Learned estimates of DFT results (not calculations).

With ML-r2SCAN+rVV10, we obtain for TiAl(101)/Co2B(101) (remark: this method failed a lab check) a work per unit area to separate the interface into two free surfaces of 4.7 J/m^2.
Calculations on TiAl3(101)/SrGd2O4(001) with ML-r2SCAN+rVV10 (remark: this method failed a lab check) yield a work per unit area to separate the interface into two free surfaces of 1.6 J/m^2.
Calculations on TaSi2(10-10)/Rb2Se(110), lattice match 3 with ML-r2SCAN+rVV10 (remark: this method failed a lab check) yield a work per unit area to separate the interface into two free surfaces of 1.1 J/m^2.
Calculations on orthorhombic BiVO4(001)/AlInAs2(112) [zincblende (110)] with ML-r2SCAN+rVV10 (remark: this method failed a lab check) yield a work per unit area to separate the interface into two free surfaces of 0.7 J/m^2.
With ML-r2SCAN+rVV10, we obtain for Cs2GeF6(111)/hexagonal MoTe2(0001) (remark: this method failed a lab check) a work per unit area to separate the interface into two free surfaces of 0.2 J/m^2.
With ML-r2SCAN+rVV10, we obtain for Ti2C(111)/Nd2O3(01-11) (remark: this method failed a lab check) a work per unit area to separate the interface into two free surfaces of 2.4 J/m^2.
Calculations on Fd-3m Bi2Sn2O7(110) on I-4 Cu2ZnSnS4(001) with ML-r2SCAN+rVV10 (remark: this method failed a lab check) yield a work per unit area to separate the interface into two free surfaces of 0.7 J/m^2.
Calculations on Sc5Si3(10-10)/MoP2(010) with ML-r2SCAN+rVV10 (remark: this method failed a lab check) yield a work per unit area to separate the interface into two free surfaces of 2.8 J/m^2.
Calculations on Sn(110)/KBrO3(11-20) with ML-r2SCAN+rVV10 (remark: this method failed a lab check) yield a work per unit area to separate the interface into two free surfaces of 0.3 J/m^2.
Calculations on NbRuSb(110)/BaZnF4(110) with ML-r2SCAN+rVV10 (remark: this method failed a lab check) yield a work per unit area to separate the interface into two free surfaces of 1.2 J/m^2.
Calculations on MoP(10-10)/SrCaSn(100) with ML-r2SCAN+rVV10 (remark: this method failed a lab check) yield a work per unit area to separate the interface into two free surfaces of 1.3 J/m^2.
Calculations on Cs2GeF6(111)/Sr3P2O8(0001) with ML-r2SCAN+rVV10 (remark: this method failed a lab check) yield a work per unit area to separate the interface into two free surfaces of 0.5 J/m^2.
With ML-r2SCAN+rVV10, we obtain for cubic La2O3(110)/Si(100), lattice match 3 (remark: this method failed a lab check) a work per unit area to separate the interface into two free surfaces of 1.7 J/m^2.
Calculations on MgAu(110)/hexagonal La(0001) with ML-r2SCAN+rVV10 (remark: this method failed a lab check) yield a work per unit area to separate the interface into two free surfaces of 2.0 J/m^2.
Calculations on RbErO2(10-11)/LaInO3(100) with ML-r2SCAN+rVV10 (remark: this method failed a lab check) yield a work per unit area to separate the interface into two free surfaces of 1.1 J/m^2.
Calculations on SrSnO3(010)/GaSb(110) with ML-r2SCAN+rVV10 (remark: this method failed a lab check) yield a work per unit area to separate the interface into two free surfaces of 1.0 J/m^2.